Surrogate-model predictions

surrogate HSE06 gives the V_Ga–Kᵢ center in gallium phosphide a complex binding energy (positive = bound) for Fermi level at the conduction band minimum of 2.01 eV.
estimated HSE06 predicts that the Ge_Si–Hf_Si center in zirconium silicate (I4₁/amd, No. 141) has a complex binding energy (positive = bound) for (Ge_Si-Hf_Si) (q = +1) formed from Ge_Si (q = 0) + Hf_Si (q = +1) of 0.12 eV.
ML-predicted HSE06 gives Cl on O's site next to Si on O's site in α-quartz GeO2 (P3121) a complex binding energy (positive = bound) for Fermi level at the conduction band minimum of 1.9 eV.
ML-HSE06 predicts that Cd on Ga's site next to Si on Ga's site in InGaZnO4 (P2/m) (an ordered alloy) has a complex binding energy (positive = bound) for neutral pair from neutral constituents of 2.93 eV.
ML-estimated HSE06 gives the Lu_Hf–Feᵢ center in hafnia (Pca2₁, No. 29) a complex binding energy (positive = bound) for (Lu_Hf-Feᵢ) (q = -1) formed from Lu_Hf (q = -1) + Feᵢ (q = 0) of 0.16 eV.
ML-predicted HSE06 gives the As_F–La_Ca center in α-calcium fluoride a complex binding energy (positive = bound) for (As_F-La_Ca) (q = +1) formed from As_F (q = 0) + La_Ca (q = +1) of 0.43 eV.
ML-predicted HSE06 predicts that the Ag_B–Cl_N center in boron nitride (F4̄3m, No. 216) has a complex binding energy (positive = bound) for neutral pair from neutral constituents of 9.48 eV.
ML-estimated HSE06 gives Te on O's site next to W on In's site in bixbyite In2O3 (Ia-3) a complex binding energy (positive = bound) for (Te_O-W_In) (q = +1) formed from Te_O (q = 0) + W_In (q = +3) + 2 e⁻ of 0.56 eV.
ML-HSE06 predicts that an interstitial O atom adjacent to a substitutional Zn impurity at the B site in c-BAs has a complex binding energy (positive = bound) for Fermi level at the conduction band minimum of 0.08 eV.
ML-estimated HSE06 predicts that the O_Ge–S_Si center in zinc blende Si₀.₅Ge₀.₅ (ordered alloy) has a complex binding energy (positive = bound) for (O_Ge-S_Si) (q = 0) formed from O_Ge (q = 0) + S_Si (q = 0) of 2.29 eV.
ML-HSE06 gives the As_Be–N_O center in wurtzite beryllium oxide (P6₃mc, No. 186) a complex binding energy (positive = bound) for (As_Be-N_O) (q = +2) formed from As_Be (q = +2) + N_O (q = 0) of 3.57 eV.
surrogate HSE06 gives Hf on La's site next to interstitial C in hexagonal La2O3 (P-3m1) a complex binding energy (positive = bound) for neutral pair from neutral constituents of 2.22 eV.
estimated HSE06 predicts that the Sn_Si–Y_Si center in α-quartz silica (P3₂21, No. 154) has a complex binding energy (positive = bound) for (Sn_Si-Y_Si) (q = -2) formed from Sn_Si (q = -1) + Y_Si (q = -1) of -0.99 eV.
surrogate HSE06 predicts that Al on Si's site next to Hf on Si's site in Si2N2O (Cmc21) has a complex binding energy (positive = bound) for (Al_Si-Hf_Si) (q = -1) formed from Al_Si (q = -1) + Hf_Si (q = 0) of 0.05 eV.
surrogate HSE06 predicts that the Sc_Ga–Mnᵢ center in gallium nitride has a complex binding energy (positive = bound) for neutral pair from neutral constituents of 0.35 eV.
surrogate HSE06 gives the Nb_Zn–Clᵢ center in zinc selenide a complex binding energy (positive = bound) for (Nb_Zn-Clᵢ) (q = +2) formed from Nb_Zn (q = +1) + Clᵢ (q = +1) of -0.04 eV.
surrogate HSE06 gives the Sc_Mo–Si_S center in 2H-molybdenum disulphide a complex binding energy (positive = bound) for Fermi level at the valence band maximum of 0.83 eV.
ML-HSE06 predicts that Ca on Ga's site next to Mo on Ga's site in beta-Ga2O3 (C2/m) has a complex binding energy (positive = bound) for neutral pair from neutral constituents of 2.9 eV.
ML-HSE06 gives the Beᵢ–Pᵢ center in indium phosphide a complex binding energy (positive = bound) for neutral pair from neutral constituents of 1.93 eV.
ML-predicted HSE06 gives the Nb_Mg–Sr_Mg center in magnesium oxide a complex binding energy (positive = bound) for (Nb_Mg-Sr_Mg) (q = +2) formed from Nb_Mg (q = +2) + Sr_Mg (q = 0) of 0.06 eV.
ML-estimated HSE06 gives the Ag_Si–Cl_Si center in silicon a complex binding energy (positive = bound) for Fermi level at the conduction band minimum of 2.69 eV.
estimated HSE06 predicts that Lu on Zr's site next to Ta on Hf's site in HfZrO4 (Pc) (an ordered alloy) has a complex binding energy (positive = bound) for neutral pair from neutral constituents of 4.3 eV.
estimated HSE06 predicts that the V_N–Naᵢ center in aluminum nitride has a complex binding energy (positive = bound) for neutral pair from neutral constituents of 2.86 eV.
estimated HSE06 predicts that P on W's site next to a vacancy of W in 2H-WS2 (P63/mmc) has a complex binding energy (positive = bound) for neutral pair from neutral constituents of 0.56 eV.